Q: What does ML-r2SCAN+rVV10 give for a (0001)-oriented surface of trigonal Cs₃Bi₂Br₆Cl₃ [P3̄m1, trigonal]?
A: The ionization potential is 6.51 eV.

Q: What does ML-r2SCAN give for a (100)-oriented surface of orthorhombic LaWN₃ (lanthanum tungsten nitride) [Pna2₁, orthorhombic]?
A: The ionization potential is 5.18 eV.

Q: What does ML-r2SCAN+rVV10 give for the (100) surface of LiAl2AsSe2 [I-4m2]?
A: The ionization potential is 5.76 eV.

Task: estimate the ML-r2SCAN result for a (112̄0)-oriented surface of rhombohedral YAgO₂ [R3̄m, rhombohedral].
Answer: ionization potential 4.76 eV

Q: What does ML-r2SCAN give for a (101)-oriented surface of tetragonal Bi₆O₈Te [P4/mnc, tetragonal]?
A: The ionization potential is 4.49 eV.

Q: What does ML-r2SCAN give for a (331)-oriented surface of cubic MnMo₂O₄ [Fd3̄m, cubic]?
A: The ionization potential is 3.89 eV.

Q: What does ML-r2SCAN give for the (11-20) surface of K3Zn7PbSn6O10 [R3c]?
A: The ionization potential is 4.01 eV.

Task: estimate the ML-r2SCAN+rVV10 result for a (0001)-oriented surface of rhombohedral CeSnTe₂ [R3̄m, rhombohedral].
Answer: ionization potential 4.34 eV

Task: estimate the ML-r2SCAN+U result for a (101̄0)-oriented surface of trigonal HfVI₆ [P3̄1m, trigonal].
Answer: ionization potential 5.92 eV

Q: What does ML-r2SCAN give for a (110)-oriented surface of tetragonal Ga₃BN₄ [I4̄2m, tetragonal]?
A: The ionization potential is 5.84 eV.

Task: estimate the ML-r2SCAN result for a (131)-oriented surface of orthorhombic CsBiMo₂O₈ (cesium bismuth double molybdate) [Pccm, orthorhombic].
Answer: ionization potential 7.15 eV

Task: estimate the ML-r2SCAN result for a (11̄1)-oriented surface of triclinic K₄Ca₃Si₂N₆ [P1, triclinic].
Answer: ionization potential 1.61 eV

Q: What does ML-r2SCAN give for a (102)-oriented surface of tetragonal Hf₂FePtSb₂ [I4̄2d, tetragonal]?
A: The ionization potential is 4.06 eV.

Task: estimate the ML-r2SCAN+U result for the (010) surface of BaCu4O9 [P2/c].
Answer: ionization potential 5.84 eV

Q: What does ML-r2SCAN+rVV10 give for a (010)-oriented surface of orthorhombic CsYMnTe₃ [Cmcm, orthorhombic]?
A: The ionization potential is 2.91 eV.

Task: estimate the ML-r2SCAN result for a (033̄2)-oriented surface of trigonal NdPmF₆ [P321, trigonal] (remark: 4f levels left out).
Answer: ionization potential 9.05 eV